Approximate values: calculated results with some random noise added.

According to approximate HSE06 hybrid DFT, the energy of the highest saddle point for an impurity jump for the Ge–vacancy pair moving on the Al sublattice in corundum aluminum(III) oxide (2- charge state) equals about 1.92 eV.
Here the n-type SBH for Ni(001)/rutile-type TiO2(110) is given by approximate r²SCAN+rVV10 with HSE06 band edges as about 0.6 eV.
Approximate r2SCAN meta-GGA puts the E_rel (Ga site, GaAs interior, main interface site = 0) for a substitutional Mn impurity (Ga or In site) at the In0.5Ga0.5P/GaAs(001) interface (1.56·10¹⁴ at./cm²) at about 0.1 eV.
The approximate r²SCAN+rVV10 with HSE06 band edges prediction for the VBO (MoTeS − WSTe) of the WSTe/MoTeS vdW heterojunction (remark: unreliable, as it has next to no gap; this method failed a lab check: barrier for holes) is about -1.15 eV.
The approximate HSE06 hybrid DFT value of the migration energy for two-dimensional diffusion in the (0 0 1) plane for migration of the Pt interstitial in bulk 2H-moly disulfide (neutral charge state) (remark: r2SCAN's barrier changed by -0.10 eV from the smaller supercell to the larger, so it may not be converged in the cell's size) is about 1.0 eV.
We consider Fm-3m NbC(100) on F-43m CdTe(110) (remark: this method failed a lab check: a barrier's change between two metals on one substrate), for which the approximate r²SCAN+rVV10 with HSE06 band edges n-type SBH is 0.01 eV.
Density functional theory with approximate r2SCAN meta-GGA puts the association energy (B_Ge^{1-} + Ga_Si^{1-} ⇌ (B_Ge–Ga_Si)^{2-}, positive means attraction) for B substituting for Ge neighboring Ga substituting for Si in zinc-blende Si0.5Ge0.5 (alloy with ordered site occupancy) at -0.51 eV.
For reference, the approximate r²SCAN (Ansatz, on a learned potential's structure, coarse mesh) GB segregation energy E_seg per defect for a (21-30) grain boundary in ruthenium with carbon replacing the host atom at the more open site is about 0.8 eV.
For H migration by the interstitial mechanism in AlN (P63mc, wurtzite, charge -1), the ΔE_m ([0 0 1] direction) expected from approximate HSE06 hybrid DFT is 1.91 eV.
The approximate r²SCAN (VASP, relaxed, force limit: 0.01) functional places the ΔΦ_Bn for P substituting for Si on the film side of the a-Ti0.50(Si,Ge)0.50/Si0.5Ge0.5 contact (site 9, coordinated to 4 Ti, 1 Ge and 1 Si, sample 6) at about 0.05 eV.
For the solute-vacancy binding energy (positive when binding is favorable) of the Mo–vacancy pair moving on the Ti sublattice in hcp titanium, approximate r2SCAN meta-GGA yields 0.13 eV.
For a system consisting of migration of the F interstitial in bulk 2H-tungsten(IV) sulfide (1- charge state) (remark: r2SCAN's barrier changed by -0.12 eV from the smaller supercell to the larger, so it may not be converged in the cell's size), the approximate r2SCAN meta-GGA migration energy for two-dimensional diffusion in the (0 0 1) plane is about 1.08 eV.
Checked the approximate HSE06 hybrid DFT association energy (n-type limit, E_F = E_c, positive means attraction) for Cl substituting for O neighboring S substituting for O in zincite (zinc monoxide) and got -0.1 eV.
The entry for the Al0.5Ga0.5As/GaAs(001) heterojunction with an interfacial C_As defect (1.56·10¹⁴ at./cm²) records the approximate r2SCAN meta-GGA ΔE_seg (Al0.5Ga0.5As bulk → interface) as about -0.07 eV.
Question: For an I4/mmm Y2BiO2(101)/Ia-3 Y2O3(110) stack (remark: this method failed a lab check: work of separation), what is the work of separation in approximate r²SCAN+rVV10? Answer: 1.48 J/m².
Based on approximate r²SCAN+rVV10 with HSE06 band edges, the CBO (Bi4Ge3O12 − GeAsSe) for I-43d Bi4Ge3O12(100) on Pnna GeAsSe(001) is estimated at about 0.44 eV.
With approximate r²SCAN+rVV10 with HSE06 band edges, the VBO (CdSe − TiS3) for F-43m CdSe(110) on P21/m TiS3(001) is about -0.6 eV.
For interstitial H in cubic aluminium arsenide, the approximate HSE06 hybrid DFT metastable ε(1+/0) − E_v is 1.0 eV.
